Machine-learning estimates, not calculations

## BaGeO$_{3}$(001) with a CuRhO$_{2}$(01-12) overlayer
ML-predicted r2SCAN+rVV10 results
ideal work of separation (W$_{sep}$): 1.4 J m-2

## Pnma HfSi(001) on Pm-3m ScPt3(110)
ML-predicted r2SCAN+rVV10 results
ideal work of separation (W$_{sep}$): 4.2 J m-2

## Cc Cu2GeS3(010) on I-42m Cu2WS4(001)
ML-predicted r2SCAN+rVV10 results
ideal work of separation (W$_{sep}$): 0.2 J m-2

## TmN(100) with a CaAl$_{4}$O$_{7}$(100) overlayer
ML-predicted r2SCAN+rVV10 results
ideal work of separation (W$_{sep}$): 0.9 J m-2

## Ag(100) with an YPt$_{3}$(100) overlayer
ML-predicted r2SCAN+rVV10 results
ideal work of separation (W$_{sep}$): 3.5 J m-2

## P-3m1 NiTe2(0001) on Fd-3m YRh2(111)
ML-predicted r2SCAN+rVV10 results
ideal work of separation (W$_{sep}$): 2.4 J m-2

## Fe(110) with a Co$_{2}$AlSi$_{2}$(11-20) overlayer
ML-predicted r2SCAN+rVV10 results
ideal work of separation (W$_{sep}$): 4.1 J m-2

## W$_{2}$C(010) with a CoPt(001) overlayer
ML-predicted r2SCAN+rVV10 results
ideal work of separation (W$_{sep}$): 5.1 J m-2

## AlN(11-20) with a Ta$_{5}$N$_{6}$(10-10) overlayer
ML-predicted r2SCAN+rVV10 results
remark: this method failed a lab check: work of separation
ideal work of separation (W$_{sep}$): 3.2 J m-2

## Ca(111) on a Zr-terminated Zr$_{2}$SnC(0001) substrate
ML-predicted r2SCAN+rVV10 results
remark: this method has passed no lab check, and failed one on pairs that react
separation work: 2 J m-2

## hexagonal Si$_{3}$N$_{4}$(11-20) with a BaPdS$_{2}$(110) overlayer
ML-predicted r2SCAN+rVV10 results
ideal work of separation (W$_{sep}$): 1.3 J m-2

## cubic ZrO$_{2}$(110) with a ScB$_{12}$(110) overlayer
ML-predicted r2SCAN+rVV10 results
remark: this method failed a lab check: work of separation
ideal work of separation (W$_{sep}$): 3 J m-2

## LaTaO$_{4}$(100) with a TlCl(100) overlayer
ML-predicted r2SCAN+rVV10 results
ideal work of separation (W$_{sep}$): 0.5 J m-2

## I-42d CuAlTe2(110) on R3m GeTe(11-20)
ML-predicted r2SCAN+rVV10 results
ideal work of separation (W$_{sep}$): 0.7 J m-2

## Co(0001) on a HfSi$_{2}$(111) substrate
ML-predicted r2SCAN+rVV10 results
remark: this method has passed no lab check, and failed one on pairs that react
separation work: 3.8 J m-2

## ThO$_{2}$(111) with a GaAs(111)B overlayer
ML-predicted r2SCAN+rVV10 results
ideal work of separation (W$_{sep}$): 0.9 J m-2

## LaScO$_{3}$(100) with a HfN(100) overlayer
ML-predicted r2SCAN+rVV10 results
remark: this method failed a lab check: work of separation
ideal work of separation (W$_{sep}$): 2 J m-2

## Cu$_{3}$NbSe$_{4}$(110) with a GaAs(110) overlayer
ML-predicted r2SCAN+rVV10 results
ideal work of separation (W$_{sep}$): 0.8 J m-2

## P63/mmc Zr(10-10) on Ccce AuSn4(010)
ML-predicted r2SCAN+rVV10 results
ideal work of separation (W$_{sep}$): 2.8 J m-2

## MgB$_{9}$N(0001) with a NbTe$_{4}$(111) overlayer
ML-predicted r2SCAN+rVV10 results
remark: this method failed a lab check: work of separation
ideal work of separation (W$_{sep}$): 1.5 J m-2

## Fm-3m ThN(100) on Fd-3m YNi2(111)
ML-predicted r2SCAN+rVV10 results
ideal work of separation (W$_{sep}$): 2.2 J m-2

## ZrSi(010) with an Ag(100) overlayer
ML-predicted r2SCAN+rVV10 results
ideal work of separation (W$_{sep}$): 2.2 J m-2

## Bi(01-12) with a WTe$_{2}$(001) overlayer
ML-predicted r2SCAN+rVV10 results
ideal work of separation (W$_{sep}$): 0.3 J m-2

## CaSe(100) with a ZrTe$_{3}$(001) overlayer
ML-predicted r2SCAN+rVV10 results
remark: this method failed a lab check: work of separation
ideal work of separation (W$_{sep}$): 0.3 J m-2